{"compound": "indium aluminum antimonide InAl3Sb4", "space_group": "I-42m, #121", "system": "V_{In} defect, defect formation energy minimized over growth conditions", "method": "ML-r²SCAN with HSE06 band edges", "remark": "further charges may be stable", "formation energy (E_F = E_g/2) [eV]": 2.2}
{"compound": "Mg3Sb2", "space_group": "C2", "system": "Ge on Sb's site", "method": "an ML model of the study of a defect (r²SCAN+rVV10, against HSE06's band edges)", "remark": "further charges may be stable", "ΔH_f of the defect at E_F = E_VBM + E_g/2 in its most favorable growth limit [eV]": 0.5}